A fitted model's guesses for known or invented materials (not simulated directly)

Compound; Symmetry; Theory; Conduction-band effective mass [m₀]
cubic Cd3FeS4; P-43m; ML-DFT (r2SCAN); 1.0